Ga<sub>15</sub>CuNi<sub>16</sub> (Fm-3m) was studied in ML-r²SCAN, where its interband ε2 (1.5 eV) equals 7.
B<sub>4</sub>PdAl<sub>5</sub> (P4/mmm) was studied in ML-r²SCAN, where its interband ε2 (1.5 eV) equals 17.
PdNiCa (Imma) was studied in ML-r²SCAN, where its interband ε2 (1.5 eV) equals 25.
CaSb<sub>2</sub>Ge (P4/mmm) was studied in ML-r²SCAN, where its interband ε2 (1.5 eV) equals 29.
Within ML-r²SCAN, CCo2Cr2ErSn2 (R-3m) is found to have an interband ε2 (1.5 eV) of 23.
Within ML-r²SCAN, Ca2MgTi (P4/mmm) is found to have an interband ε2 (1.5 eV) of 20.
LiScC<sub>2</sub> (R-3m) was studied in ML-r²SCAN, where its interband ε2 (1.5 eV) equals 8.
PtCoGe<sub>2</sub> (Pmn2<sub>1</sub>) was studied in ML-r²SCAN, where its interband ε2 (1.5 eV) equals 24.
Within ML-r²SCAN, AgAu<sub>4</sub>Ba (P321) is found to have an interband ε2 (1.5 eV) of 21.
Mo<sub>3</sub>AgCoFe<sub>8</sub>Zr<sub>5</sub> (I-42m) was studied in ML-r²SCAN, where its interband ε2 (1.5 eV) equals 35.
Within ML-r²SCAN, Ru<sub>2</sub>Ga<sub>3</sub>Mg<sub>4</sub>Hf<sub>6</sub>N<sub>6</sub> (P4/mmm) is found to have an interband ε2 (1.5 eV) of 16.
Within ML-r²SCAN, Ni<sub>3</sub>Co<sub>18</sub>FeZn<sub>2</sub> (P4/mmm) is found to have an interband ε2 (1.5 eV) of 27.
Sm9Ga4In5 (I4/mmm) was studied in ML-r²SCAN, where its interband ε2 (1.5 eV) equals 29.
Zn<sub>3</sub>GaCa<sub>2</sub> (P6<sub>3</sub>/mmc) was studied in ML-r²SCAN, where its interband ε2 (1.5 eV) equals 29.
Within ML-r²SCAN, Pd<sub>9</sub>Ca<sub>2</sub>Ge (I4mm) is found to have an interband ε2 (1.5 eV) of 26.
PdLa<sub>6</sub>Se<sub>5</sub> (C2/m) was studied in ML-r²SCAN, where its interband ε2 (1.5 eV) equals 8.